Properties predicted by machine learning for possibly hypothetical materials (not simulated directly):

Q: What does ML-r2SCAN+rVV10 give for SnNaP5Se3S4 (P4bm, tetragonal)?
A: The distance to the next valence band is 0.001 eV.

Q: What does ML-r2SCAN+rVV10 give for As2OS2 (Cmc2_1, orthorhombic)?
A: The distance to the next valence band is 0.353 eV.

Task: estimate the ML-r2SCAN+rVV10 result for LaLiTe4 (P4/nbm, tetragonal).
Answer: distance to the next valence band 0.530 eV

Q: What does ML-r2SCAN+rVV10 give for Ge2O2FCl (P4mm, tetragonal)?
A: The distance to the next valence band is 0.861 eV.

Q: What does ML-r2SCAN meta-GGA give for cubic antiperovskite Na3HTe?
A: The distance to the next valence band is 0.005 eV.

Task: estimate the ML-r2SCAN meta-GGA result for Pb2Ge(SeO3)4 (P21/c).
Answer: distance to the next valence band 0.001 eV

Q: What does ML-r2SCAN+rVV10 give for Na5SbO4F2 (Cmc2_1, orthorhombic)?
A: The distance to the next valence band is 0.004 eV.

Task: estimate the ML-r2SCAN meta-GGA result for HgRa2Cs3F9 (P-3m1, trigonal).
Answer: distance to the next valence band 0.001 eV